Every entry in this file is a machine-learned estimate of what the listed functional would return, not a calculated or measured result. Some random noise has been added.

For the pair binding energy (neutral charge states, negative if unbound) of one Nb atom in place of a host Ge atom paired with one P atom in place of a host Ge atom at nearest-neighbour distance in germanium, ML-predicted HSE06 yields 1.2 eV.
In this work, the neutral binding energy (referenced to the two isolated neutral defects, positive if pairing is favoured) for Na occupying one Si site next to an extra Fe atom between lattice sites in Si (Fd-3m) at the ML-predicted HSE06 level is about 2.4 eV.
Here the defect-defect binding energy for a single N atom replacing Ge in the first coordination shell of interstitial Cr in SiGe, ordered as zinc blende (the real alloy is random) (remark: all defects neutral) is given by ML-predicted HSE06 as 2.4 eV.
Within ML-predicted HSE06, the attachment energy (one extra neutral interstitial joining a neutral cluster, positive if bound) for the defect in Ge (Fd-3m) made by adding C at an interstitial site to a cluster of two Mg substituted next to a vacancy comes to 3.55 eV.
Within the ML-predicted HSE06 approximation, the pairwise binding energy for one S atom in an interstitial position and one Cr atom in an interstitial position side by side in SiGe, ordered as zinc blende (the real alloy is random) (remark: all defects neutral) takes the value 0.6 eV.
The ML-predicted HSE06 value of the defect-pair binding energy for the nearest-neighbour configuration of Ag on a host lattice site and O at a site normally held by Ge in Ge (remark: all defects neutral) is 1.79 eV.
The ML-predicted HSE06 result for the binding energy (energy released when two neutral defects form a neutral pair) of Al on the Si sublattice with the Br-on-Ge substitution as its nearest neighbour in SiGe, ordered as zinc blende (the real alloy is random) is about 2.11 eV.
Evaluating the binding energy (neutral pair relative to its separate neutral parts, positive if bound) for the F_Ge substitutional defect as a nearest neighbour of W substituting for Si in SiGe (F-43m) with ML-predicted HSE06 gives about 2.5 eV.
With the ML-predicted HSE06 functional, the total cluster binding energy for a vacancy whose nearest neighbours include one P and two In in Ge (remark: all defects neutral) works out to 3.32 eV.
Based on ML-predicted HSE06, the total vacancy-dopant binding energy for the dopant-decorated vacancy TeBi3V in Si (Fd-3m) (remark: all defects neutral) is estimated at 7.8 eV.
We consider the C_Ge substitutional defect paired with Co at an interstitial site at nearest-neighbour distance in SiGe (remark: all defects neutral), for which the ML-predicted HSE06 pairwise binding energy is about 0.92 eV.
For the complex formed when interstitial B joins a vacant site bordered by two Sb in substitutional positions in Ge (Fd-3m), the incremental binding energy (separate cluster and interstitial minus the combined complex, all neutral) expected from ML-predicted HSE06 is 4.3 eV.
The predicted binding energy (energy released when two neutral defects form a neutral pair) for a pair of adjacent defects in silicon comprising the O-on-Si substitution and Fe substituting for Si, using ML-predicted HSE06, is 1.23 eV.
We report the ML-predicted HSE06 total binding energy (energy released on assembling the neutral cluster from isolated neutral defects) for the In2BiV cluster in silicon as 5.4 eV.
The ML-predicted HSE06 functional places the binding energy (separated minus paired, all defects neutral) for the nearest-neighbour configuration of a single Fe interstitial and Al at an interstitial site in SiGe (F-43m) at 1.0 eV.
Modelling one Fe atom in place of a host Ge atom and a single Ta atom replacing Ge on neighbouring sites in SiGe, ordered as zinc blende (the real alloy is random) (remark: all defects neutral) with ML-predicted HSE06, one finds that the defect-defect binding energy is about 1.5 eV.
